# Approximate values from a learned model for materials that may not exist

With ML-r2SCAN, we obtain for BaAg2F4 (C2/m) an elastic constant C33 of 54 GPa.

With ML-r2SCAN, we obtain for hexagonal TiPdGe (#189) an elastic constant C33 of 227 GPa.